## Be₂Si₂AsP₃ (space group C2, no. 5), C_As
ML-r2SCAN with HSE06 band edges results
remark: further charges may be stable
transition level below conduction band (0/-1): 1.62 eV